Rough figures, taken from calculations and perturbed at random

According to approximate HSE, a complex of substitutional Sb and substitutional Te in diamond cubic elemental silicon in Fd$\bar{3}$m, no. 227 has a pairing energy ((Sb$_{Si}$-Te$_{Si}$)$^{1+}$ from Sb$_{Si}^{1+}$ + Te$_{Si}^{0}$, positive means attraction) of 0.52 eV. At the approximate HSE level, a complex of a substitutional N impurity at the O site and a substitutional Nb impurity at the Zr site in monoclinic zirconium(IV) oxide shows a pairing energy ((N$_{O}$-Nb$_{Zr}$)$^{3+}$ from N$_{O}^{2+}$ + Nb$_{Zr}^{1+}$, positive means attraction) of -0.49 eV. According to approximate HSE, a complex of a substitutional B impurity at the Al site and the Al vacancy in wurtzite aluminium nitride (remark: B_Al–v_Al can rearrange into a lower defect; v_Al can rearrange into a lower defect) has a pairing energy ((B$_{Al}$-V$_{Al}$)$^{3-}$ from B$_{Al}^{0}$ + V$_{Al}^{3-}$, positive means attraction) of 0.47 eV. At the approximate HSE level, a complex of a substitutional N impurity at the O site and H at an interstitial site in theta-aluminum(III) oxide in C2/m, no. 12 shows a pairing energy (Fermi energy at the valence band edge, positive means attraction) of -1.49 eV. At the approximate HSE level, a complex of the Hf vacancy and the O vacancy in ferroelectric orthorhombic hafnium(IV) oxide (remark: the host may rearrange around v_Hf–v_O(0); v_Hf(0) can rearrange into a lower defect; the host may rearrange around v_Hf(0); v_Hf can rearrange into a lower defect) shows a pairing energy (neutral defects, positive means attraction) of 5.81 eV. At the approximate HSE level, a complex of a substitutional F impurity at the O site and the O vacancy in rhombohedral perovskite lanthanum aluminium oxide shows a pairing energy (Fermi energy at mid-gap, positive means attraction) of -0.34 eV. At the approximate HSE level, Ga on Hf's site next to Mg on Hf's site in HfZrO4 in Pc (an ordered alloy) (remark: the host may rearrange around Ga_Hf–Mg_Hf(+1); the host may rearrange around Mg_Hf(+1); a lower state of Mg_Hf(+1) may be missing) shows a pairing energy ((Ga$_{Hf}$-Mg$_{Hf}$)$^{1+}$ from Ga$_{Hf}^{0}$ + Mg$_{Hf}^{1+}$, positive means attraction) of 0.81 eV. At the approximate HSE level, a complex of a substitutional Mg impurity at the B site and H at an interstitial site in h-boron nitride shows a pairing energy ((Mg$_{B}$-H$_{i}$)$^{0}$ from Mg$_{B}^{1-}$ + H$_{i}^{1+}$, positive means attraction) of 3.9 eV.